Estimates, from a fitted model

For each compound: ML-estimated fundamental band gap [eV]; ML-estimated thermal conductivity [W/(m K)]
GeCoO4: 2.06 9.5
SnSb1.96Sc0.04Te4 (space group R-3m): 0.37 0.71
Ba0.9Sr0.1Ni3Ti4O12: 2.32 2.69
Cu0.001TeSn0.999: 0.23 4.23
HgRb2Te2: 2.17 0.57
Ba3LaTe4Cl (space group Pnma): 2.25 0.66
SnGa2K2Se6: 2.01 0.83
AsS5: 2.36 2.02
BaGa2H12Zr2O14: 5.10 1.39
Ba0.73Mn0.27SiN2: 2.93 4.03
Sn5O5.6Te1.4: 1.61 2.14
MgEr2S0.5Se3.5: 2.54 2.22
Sr2BeO2Cu2Se2: 2.50 1.97
GeSe0.1S0.9: 1.55 1.46
PtInS: 0.82 5.00
I2O7: 3.11 5.6
Cs2AgBiBr1.8I4.2: 2.00 0.279
Eu2CO2Cl2 (space group C2/m): 2.59 1.87
YO1.33Te0.07H0.2: 3.74 3.42
RbCdAs: 0.42 2.14
In0.63Ga0.37CuTe2: 1.11 3.37
ZrRb2Si3O9: 6.61 2.11
Li3.5Cs1.5NCl2: 2.61 1.11
Te2.97Ti0.03Ni2O8: 3.77 2.09